Machine-learning estimates, not calculations

Within surrogate r2SCAN+rVV10, a HgF₂ (110)/BiAlO₃ (112̄0) junction is found to have a work of separation per unit area of 1.88 J m-2.
Within surrogate r2SCAN+rVV10, P63/mmc Pr(0001) on P63/mmc MoSe2(0001) (remark: this method failed a lab check: work of separation) is found to have a work of separation per unit area of 1.28 J m-2.
a VIr₃ (110)/Nb₅Te₄ (100) junction was studied in surrogate r2SCAN+rVV10, where its work of separation per unit area equals 1.87 J m-2.
an AlO₂H (100)/La₂SiO₅ (010) junction was studied in surrogate r2SCAN+rVV10, where its work of separation per unit area equals 0.72 J m-2.
Within surrogate r2SCAN+rVV10, Pm-3m ZrRu(100) on P-3m1 CaMg2N2(10-11) (remark: this method failed a lab check: work of separation) is found to have a work of separation per unit area of 2.01 J m-2.
a CaTe (100)/hexagonal CdS (112̄0) junction was studied in surrogate r2SCAN+rVV10, where its work of separation per unit area equals 0.39 J m-2.
a NbAs₂ (201̄)/Ho (101̄1) junction was studied in surrogate r2SCAN+rVV10, where its work of separation per unit area equals 3.32 J m-2.
a Rh₂P (111)/Ti₂C (111) junction was studied in surrogate r2SCAN+rVV10, where its work of separation per unit area equals 4.61 J m-2.
a HoMg (100)/HfSe₂ (0001) junction was studied in surrogate r2SCAN+rVV10 (remark: this method failed a lab check: work of separation), where its work of separation per unit area equals 1.8 J m-2.
Within surrogate r2SCAN+rVV10, P6/mmm LaZn5(0001) on Fm-3m Ag(111) is found to have a work of separation per unit area of 2.25 J m-2.
a MoP (101̄0)/InOF (011) junction was studied in surrogate r2SCAN+rVV10 (remark: this method failed a lab check: work of separation), where its work of separation per unit area equals 0.92 J m-2.
a film of La (111) on HfSi₂ (111) was studied in surrogate r2SCAN+rVV10 (remark: this method has passed no lab check, and failed one on pairs that react), where its interface separation energy equals 2.94 J m-2.
Within surrogate r2SCAN+rVV10, a hexagonal BN (0001)/BaAgSb (0001) junction is found to have a work of separation per unit area of 0.32 J m-2.
a MgAg (100)/Ca₂ZnN₂ (001) junction was studied in surrogate r2SCAN+rVV10 (remark: this method failed a lab check: work of separation), where its work of separation per unit area equals 1 J m-2.
Within surrogate r2SCAN+rVV10, P6222 NbSi2(10-10) on Fm-3m ZrN(100) is found to have a work of separation per unit area of 2.59 J m-2.
Within surrogate r2SCAN+rVV10, I-42d ZnGeP2(110) on Fm-3m Rb2S(110) is found to have a work of separation per unit area of 0.75 J m-2.